Learned estimates of DFT results for known or invented materials:

We ran ML-r²SCAN on Cr₇Ge (P4/mmm) and found that its phonon-limited resistivity at 300 K is 45 μΩ cm.

When C₆La₄N₄Pa₃V₂Y₆ (C2) is calculated with ML-r²SCAN, the phonon-limited resistivity at 300 K is 106 μΩ cm.

When GaIn₃Rh₃ (R-3m) is calculated with ML-r²SCAN, the phonon-limited resistivity at 300 K is 18 μΩ cm.

When BrCsTl₈ (R3m) is calculated with ML-r²SCAN, the phonon-limited resistivity at 300 K is 95 μΩ cm.